Machine-learning estimates, not calculations

cubic GaP, aluminum replacing a gallium atom paired with fluorine replacing a phosphorus atom
functional: surrogate HSE06
neutral-state association energy: 0.54 eV

zinc-blende InP, complex of C in place of one P atom and Sr substituting for In
functional: ML-HSE06
pair binding energy at total charge 0: 0.77 eV

crystalline InGaZnO4, with Ga and Zn ordered in rows, beryllium on the indium site next to bromine in place of one oxygen atom
functional: ML-estimated HSE06
binding energy (positive if they attract) (Fermi level at the valence band's top): 1.51 eV

anatase (TiO2), As replacing an O atom next to Be at a Ti site
functional: ML-predicted HSE06
energy gain upon As_O(+5) + Be_Ti(-2) → As_O–Be_Ti(+3): 3.14 eV

4H-SiC, single Ta atom replacing C as a nearest neighbour of substitutional As on the Si site
functional: ML-estimated HSE06
binding energy (positive if they attract) (Fermi level at the conduction band's bottom): 1.37 eV

diamond cubic Si (Fd-3m), complex of an Ag_Si substitution and platinum replacing a silicon atom
functional: ML-estimated HSE06
binding energy in the neutral charge state: 1.54 eV

rutile SnO2 (P42/mnm), complex of silver replacing a tin atom and a vacant tin site
functional: ML-predicted HSE06
binding energy (positive if they attract) (Ag_Sn(+1) + v_Sn(0) → Ag_Sn–v_Sn(+1)): 2.33 eV

zinc-blende ZnS, Se-on-S substitution next to substitutional C on the Zn site
functional: ML-estimated HSE06
stabilization energy of the pair in C_Zn(0) + Se_S(0) → C_Zn–Se_S(0): 0.74 eV

wurtzite GaN, extra Ga atom between lattice sites and Lu occupying one Ga site side by side
functional: ML-estimated HSE06
Fermi-level-dependent binding energy at mid-gap: 1.01 eV

diamond, Be on C's site next to Na on C's site
functional: estimated HSE06
complex binding energy with E_F at the valence band's top: 6.18 eV

germanium-I, defect pair of C on a lattice site and vanadium on a lattice site
functional: ML-hybrid DFT (HSE06)
E_bind (isolated defects minus complex) for EF at the VBM: 0.08 eV

wurtzite AlN, Se at a site normally held by N immediately neighbouring As at a site normally held by N
functional: ML-HSE06
binding energy of the complex formed via As_N(0) + Se_N(+1) → As_N–Se_N(+1): 0.03 eV

zinc-blende GaAs (F-43m), Al_Ga-F_As complex
functional: surrogate HSE06
binding energy (positive if they attract) (Al_Ga(0) + F_As(+2) → Al_Ga–F_As(+2)): 0.35 eV

hexagonal La2O3, Nb_La-Y_La complex
functional: surrogate HSE06
binding energy for Nb_La(-2) + Y_La(0) → Nb_La–Y_La(-2): 0.19 eV

bixbyite In2O3 (Ia-3), F_i-O_i complex
functional: ML-HSE06
neutral-state association energy: 0.77 eV

monoclinic ZrO2, single Ba atom replacing Zr and Ti on the Zr sublattice side by side
functional: surrogate HSE06
equilibrium binding energy at the conduction band's bottom: -0.1 eV

wurtzite ZnO, substitutional C on the O site immediately neighbouring Li occupying one Zn site
functional: ML-estimated HSE06
energy gain upon C_O(+2) + Li_Zn(-1) → C_O–Li_Zn(+1): 1.73 eV

α-quartz SiO2 (P3221), interstitial Fe next to Mg at a site normally held by Si
functional: surrogate HSE06
binding energy at E_F = mid-gap: 3.06 eV

α-Al2O3, Be at an Al site paired with a W atom occupying an Al site
functional: estimated HSE06
binding energy (positive if they attract) (Fermi level at the valence band's top): -0.65 eV

polar orthorhombic HfO2, vacancy of O next to interstitial Na
functional: ML-HSE06
reaction energy gain for v_O(0) + Na_i(+1) → v_O–Na_i(+1): 0.57 eV

rhombohedral perovskite LaAlO3, Zn_La-K_i pair
functional: surrogate HSE06
pair binding energy at total charge +2: 0.59 eV

zinc-blende GaSb, Li_Ga-Si_Sb pair
functional: surrogate HSE06
binding energy of the -2 complex: -0.23 eV

cubic BAs (F-43m), one Ca atom in place of a host B atom and a single K interstitial on neighbouring sites
functional: ML-estimated HSE06
binding energy (Fermi level at the valence band's top): 0.3 eV

β-Ga2O3, P on O's site next to interstitial Ga
functional: estimated HSE06
binding energy with pair and constituents neutral: 2.71 eV